Provenance: each value below was estimated by a machine-learned model emulating the named method, and none was calculated or measured. Some random noise has been added.

ML-predicted HSE predicts the attachment energy (one extra neutral interstitial joining a neutral cluster, positive if bound) for a single Au interstitial attached to a vacancy whose nearest neighbours include one Se in diamond-cubic Ge (Fd-3m) to be 4.1 eV.
Density functional theory with ML-predicted HSE puts the association energy (positive if bound) for neutral defects for a complex of a substitutional S atom and the Pd interstitial in diamond-cubic germanium (Fd$\bar{3}$m) at 1.21 eV.
With ML-predicted HSE, the pair binding energy (neutral defects, isolated defects minus complex) for the Sr_Ge-Vac_Ge complex in Ge is about 3.4 eV.
The binding energy (positive if they attract) (between neutral defects) obtained with ML-predicted HSE for the Be–Al complex (Be_Ge–Alᵢ) in zinc-blende SiGe (compositionally ordered alloy) is about 1.9 eV.
The ML-predicted HSE functional places the complex binding energy (positive means attraction) for neutral defects for a chlorine interstitial adjacent to substitutional niobium in Si-I at 3.16 eV.
Entry for interstitial copper paired with substitutional lithium in diamond cubic Si (Fd-3m, no. 227): ML-predicted HSE binding energy (positive if they attract) (between neutral defects) = 3.3 eV.
The ML-predicted HSE result for the association energy (energy cost of separating the pair) for neutral defects of Ga on Si's site next to S on Ge's site in zinc-blende SiGe (F-43m, an ordered alloy) is about 2.4 eV.
Going by ML-predicted HSE, the association energy (neutral pair from neutral constituents, energy cost of separating the pair) for the complex formed by interstitial Pd and interstitial C in Si-I should be about 1.6 eV.
Property: pairing energy for neutral pair from neutral constituents (positive means attraction); system: a substitutional Te atom adjacent to Al in an interstitial position in diamond-cubic germanium (Fd$\bar{3}$m); ML-predicted HSE value: 1.1 eV.
Method: ML-predicted HSE; property: full dissociation energy (cost of separating the cluster into a vacancy and individual dopants, all neutral); structure: a single InC3V defect in Ge; value: about 1.06 eV.
As for the boron–iron complex (B_i–Fe_i) in zinc-blende Si0.5Ge0.5 (an ordered alloy), the association energy (isolated defects minus complex) for neutral pair from neutral constituents with ML-predicted HSE comes out at about 2.1 eV.
[ML-predicted HSE] The pair binding energy for neutral pair from neutral constituents (isolated defects minus complex) for the As-Ni pair (As<sub>Si</sub>–Ni<sub>i</sub>) in Si-I is about 0.4 eV.
Going by ML-predicted HSE, the attachment energy (one extra neutral interstitial joining a neutral cluster, positive if bound) for a single Ru interstitial attached to a cluster of one C substituted next to a vacancy in elemental silicon should be 4.62 eV.
Density functional theory with ML-predicted HSE puts the binding energy Eb (positive = bound) for neutral pair from neutral constituents for substitutional S adjacent to substitutional Cd (SGe–CdGe) in diamond-cubic germanium (Fd-3m, No. 227) at about 2.2 eV.
The ML-predicted HSE number for the complex binding energy (neutral pair from neutral constituents, isolated defects minus complex) of the Fe-vacancy pair (Fe_i–V_Ge) in germanium (Ge) is about 3.1 eV.
If ML-predicted HSE is used for a vacancy with one Mg on neighbouring lattice sites in diamond cubic Si (Fd-3m) after capturing a single H interstitial, the resulting interstitial detachment energy (cost of moving the added interstitial far from the cluster, all species neutral) is 2.5 eV.
